Pb2GaNbO6 [R3m] by ML-HSE06 → clamped-ion dielectric permittivity ε(∞) 5.69